LaBi2O4I (space group P4/mmm)
functional: ML-r2SCAN shifted to the HSE06 gap+SOC
birefringence (λ = 589 nm): 0.224

Ag3TeSe3Cl (space group R3m)
functional: ML-r2SCAN+rVV10 shifted to the HSE06 gap
birefringence (λ = 589 nm): 0.50

AcSrO2Br (space group I4mm)
functional: ML-r2SCAN+rVV10 shifted to the HSE06 gap
birefringence (λ = 589 nm): 0.049

C13H11TeNO6 (space group P-1)
functional: ML-r2SCAN+rVV10 shifted to the HSE06 gap
birefringence (λ = 589 nm): 0.58

ZrBi2CaO6 (space group R3)
functional: ML-r2SCAN shifted to the HSE06 gap
birefringence (λ = 589 nm): 0.064

Dy3S2Br5 (space group Pnma)
functional: ML-r2SCAN shifted to the HSE06 gap
birefringence (λ = 589 nm): 0.068

CaEuH2Br2 (space group P4mm)
functional: ML-r2SCAN shifted to the HSE06 gap
birefringence (λ = 589 nm): 0.035

MnRaF6 (space group R-3)
functional: ML-r2SCAN shifted to the HSE06 gap
birefringence (λ = 589 nm): 0.0160

Zn6H12N4O6 (space group P21/c)
functional: ML-r2SCAN+rVV10 shifted to the HSE06 gap
birefringence (λ = 589 nm): 0.0244

PbFe3Ti4Lu2O15 (space group P21)
functional: ML-r2SCAN+U shifted to the HSE06 gap
birefringence (λ = 589 nm): 0.090

C8H16N6S2 (space group C2/c)
functional: ML-r2SCAN+rVV10 shifted to the HSE06 gap
birefringence (λ = 589 nm): 0.30

K2Pb(SeO4)2 (space group R-3m)
functional: ML-r2SCAN shifted to the HSE06 gap+SOC
birefringence (λ = 589 nm): 0.0156